Rough figures, taken from calculations and perturbed at random.

Approximate HSE06 association energy (Zn_{Ga}⁰ + Vac_{In}⁰ -> (Zn_{Ga}-Vac_{In})⁰, positive if bound) for a Zn–vacancy defect pair (Zn_{Ga}–Vac_{In}) in monoclinic InGaZnO₄ (P2/m, ordered alloy structure) (remark: Zn_Ga–v_In(0) can rearrange into a lower defect; the host may rearrange around Zn_Ga–v_In(0); Zn_Ga–v_In can rearrange into a lower defect; the host may rearrange around v_In(0)): about 0.7 eV.
In the approximate r2SCAN description of crystalline Cu on amorphous ZrO2 (remark: a learned potential made the glass), the rigid work of separation is about 0.5 J/m^2.
Our approximate r2SCAN estimate of the energy of segregation from the silicon interior to the interface for the GaP/Si(001) heterojunction with Zn replacing an interfacial Si atom (0.84×10¹⁴ cm⁻²) is about -1.37 eV.
The table lists the approximate r2SCAN energy barrier for three-dimensional migration for Taᵢ migration in rhombohedral LaAlO₃ (5+ charge state) (remark: In r2SCAN a form with the displaced host atom further from the guest, or the host further rearranged, lies up to 0.7 eV below the lowest compact form) as 4.14 eV.
In this work, the migration energy barrier along the [0 0 1] direction for Coᵢ migration in rutile TiO₂ (3+ charge state) (remark: 1 of the search's elastic bands or relaxations gave no result, which could hide a lower path; The test that the top is a first-order saddle didn't settle; At the highest saddle the closed shell isn't the lowest electronic state; If the spin changes on the way, to 2 unpaired electrons, the barrier in r2SCAN could be as low as 1.09 eV; If the spin changes on the way, to 2 unpaired electrons, the barrier in HSE06 could be as low as 0.88 eV; If the spin changes on the way, to 4 unpaired electrons, the barrier in r2SCAN in the smaller cell could be as low as 1.37 eV) at the approximate r2SCAN level is 2.4 eV.
In this work, the metastable ε(3+/2+) − E_v for a C–S defect pair (C_{O}–S_{O}) in β-Ga₂O₃ at the approximate r2SCAN level is 0.94 eV.
The energy barrier for three-dimensional migration obtained with approximate HSE06 for P migration by the interstitial mechanism in GaAs (F-43m, zinc-blende, charge +1) is 0.73 eV.
